These calculated values have been blurred a little, so none is exact

At the approximate HSE06 level, N in an interstitial position neighboring a C-on-Si antisite in 4H-silicon carbide (P6$_{3}$mc) (remark: C_Si–N_i(+1) can rearrange into a lower defect; the host may rearrange around C_Si–N_i(+1); C_Si–N_i(0) can rearrange into a lower defect; C_Si–N_i can rearrange into a lower defect) shows a (+1/0) charge transition level above the VBM of 1.71 eV.

At the approximate HSE06 level, Mg on Hf's site next to Ta on Hf's site in HfO2 (Pca21) (remark: some electrons of Mg_Hf–Ta_Hf(-6) may be the host's own; Mg_Hf–Ta_Hf(-6) may not be converged; some electrons of Ta_Hf(-4) may be the host's own) shows a complex binding energy for Mg$_{Hf}^{-2}$ + Ta$_{Hf}^{-4}$ → (Mg$_{Hf}$-Ta$_{Hf}$)$^{-6}$ (positive if bound) of -0.88 eV.

At the approximate r²SCAN level, Ca migration by the interstitial mechanism in HfZrO4 (Pc) (ordered ferroelectric, charge +2) (remark: r2SCAN's barrier changed by +0.34 eV from the smaller supercell to the larger, so it may not be converged in the cell's size) shows an E$_{mig}$ along [1 0 0] of 2.15 eV.